ML estimates for real and hypothetical materials.

ML-HSE06 with spin–orbit coupling predicts that the GaAsP (12.5% P)/Al0.125Ga0.875As0.8125P0.1875 heterojunction grown on AlAs(001) (remark: this method failed a lab check) has an electron barrier from the first layer into the second of 0.10 eV.
ML-HSE06 with spin–orbit coupling gives the In0.25Al0.75As0.6875P0.3125/AlGaSb (62.5% Al) heterojunction grown on GaP0.5625Sb0.4375(001) (remark: this method failed a lab check) an electron barrier from the first layer into the second of -0.01 eV.
ML-HSE06 with spin–orbit coupling gives the In0.25Ga0.75P0.375Sb0.625/InGaAs (37.5% In) heterojunction grown on InP(001) (remark: this method failed a lab check) an electron barrier from the first layer into the second of -0.57 eV.
ML-HSE06 with spin–orbit coupling predicts that the InAlN (6.25% In)/InAlN (12.5% In) heterojunction grown on GaN(0001) (remark: this method failed a lab check) has an electron barrier from the first layer into the second of -0.38 eV.
ML-HSE06 with spin–orbit coupling predicts that Hg0.4375Cd0.5625Te/CdTe on MgTe(001) (remark: this method failed a lab check) has an electron barrier from the first layer into the second of 0.55 eV.
ML-HSE06 with spin–orbit coupling predicts that the SiGe (81.25% Ge)/SiGe (75% Ge) heterojunction grown on Ge(110) (remark: this method failed a lab check) has an electron barrier from the first layer into the second of -0.02 eV.
ML-HSE06 with spin–orbit coupling gives the InGaAs (62.5% In)/HgSeTe (6.25% Te) heterojunction grown on MgSe0.9375Te0.0625(001) (remark: this method failed a lab check) an electron barrier from the first layer into the second of -0.62 eV.
ML-HSE06 with spin–orbit coupling predicts that the GeSn (3.125% Sn)/Si heterojunction grown on Si0.5Ge0.5(001) (remark: this method failed a lab check) has an electron barrier from the first layer into the second of -0.65 eV.
ML-HSE06 with spin–orbit coupling predicts that the MgZnO (12.5% Mg)/MgZnO (6.25% Mg) heterojunction grown on GaN(10−10) (remark: this method failed a lab check) has an electron barrier from the first layer into the second of -0.07 eV.
ML-HSE06 with spin–orbit coupling predicts that the InAlAs (56.25% In)/Zn0.375Mg0.625S0.4375Se0.5625 heterojunction grown on Al0.875Ga0.125Sb(001) (remark: this method failed a lab check) has an electron barrier from the first layer into the second of 0.51 eV.
ML-HSE06 with spin–orbit coupling predicts that the AlGaP (81.25% Al)/AlP heterojunction grown on In0.125Ga0.875As(001) (remark: this method failed a lab check) has an electron barrier from the first layer into the second of -0.08 eV.
ML-HSE06 with spin–orbit coupling predicts that the AlGaAs (50% Al)/InAlAs (43.75% In) heterojunction grown on InP(001) (remark: this method failed a lab check) has an electron barrier from the first layer into the second of -0.11 eV.
ML-HSE06 with spin–orbit coupling gives In0.375Ga0.625Sb/Hg0.4375Cd0.5625S0.625Se0.375 on GaSb(001) (remark: this method failed a lab check) an electron barrier from the first layer into the second of -0.78 eV.
ML-HSE06 with spin–orbit coupling gives the ZnSeTe (6.25% Te)/ZnMgS (6.25% Zn) heterojunction grown on GaAs(001) (remark: this method failed a lab check) an electron barrier from the first layer into the second of 0.51 eV.
ML-HSE06 with spin–orbit coupling predicts that the GaAsSb (68.75% Sb)/GaSb heterojunction grown on InP(001) (remark: this method failed a lab check) has an electron barrier from the first layer into the second of 0.30 eV.
ML-HSE06 with spin–orbit coupling predicts that the Al0.625Ga0.375As0.5Sb0.5/Hg0.25Cd0.3125Mg0.4375Se heterojunction grown on AlP0.25Sb0.75(001) (remark: this method failed a lab check) has an electron barrier from the first layer into the second of -0.93 eV.